Rough figures, taken from calculations and perturbed at random.

For reference, the approximate r²SCAN segregation energy (from the interior of Si) for Si₀.₇₅Ge₀.₂₅ on (110) Si with In substitution for either Ge or Si at the interface (2D concentration of 1.19×10¹⁴ atoms per cm²) (remark: the alloy is an ordered stand-in) is -0.1 eV.
The value we adopt for the approximate r²SCAN segregation energy (from the interior of Si) of F (interstitial) at the boundary between the Si₀.₅Ge₀.₅ layer and the underlying Si(001) (2D concentration of 0.84×10¹⁴ atoms per cm²) (remark: the alloy is an ordered stand-in) is about -0.1 eV.
In this work, the segregation energy (from the interior of Ge) for the Ge/Si(111) heterojunction with Sn on an interfacial Ge or Si site (2D concentration of 1.95×10¹⁴ atoms per cm²) at the approximate r²SCAN level is about -0.10 eV.
Next is interstitial lithium at the interface of silicon grown on (001)-oriented Si₀.₇₅Ge₀.₂₅ (2D concentration of 1.66×10¹⁴ atoms per cm²) (remark: the alloy is an ordered stand-in), where approximate r²SCAN puts the segregation energy (from the interior of Si) at about -0.04 eV.
This section concerns interfacial Sc occupying Al or In lattice sites in the In₀.₅Al₀.₅As/InP(001) heterostructure (2D concentration of 1.43×10¹⁴ atoms per cm²), whose segregation energy (from the interior of In0.5Al0.5As) in approximate HSE is about -0.2 eV.
Note that the approximate r²SCAN segregation energy (from the interior of Si) for Se in place of Ge or Si at the interface of Ge on Si(001) (1.69×10¹⁴ per cm²) is 0.04 eV.
When O (interstitial) at the boundary between the Si₀.₇₅Ge₀.₂₅ layer and the underlying Si(110) (2D concentration of 1.19×10¹⁴ atoms per cm²) (remark: the alloy is an ordered stand-in) is treated with approximate r²SCAN, the segregation energy (from the interior of Si0.75Ge0.25) is 0.02 eV.
In the approximate r²SCAN description of S in place of Ge or Si at the interface of Si0.75Ge0.25 on Si(001) (1.69×10¹⁴ per cm²) (remark: the alloy is an ordered stand-in), the segregation energy (from the interior of Si) is 0.0 eV.
In the case of Tl in place of Ge or Si at the interface of Si0.5Ge0.5 on Si(001) (1.69×10¹⁴ per cm²) (remark: the alloy is an ordered stand-in), the segregation energy (from the interior of Si) from approximate r²SCAN is -0.25 eV.
With exchange and correlation described by approximate HSE, the segregation energy (from the interior of GaAs) for Sb substituting for As at the In₀.₂₅Ga₀.₇₅As/GaAs(001) heterointerface (2D concentration of 1.56×10¹⁴ atoms per cm²) is 0.03 eV.
Checked the approximate r²SCAN segregation energy (from the interior of In0.5Al0.5As) for Mn replacing Al, Ga or In at the interface of In₀.₅Al₀.₅As grown on (001) In₀.₅Ga₀.₅As (2D concentration of 1.44×10¹⁴ atoms per cm²) and got -0.1 eV.
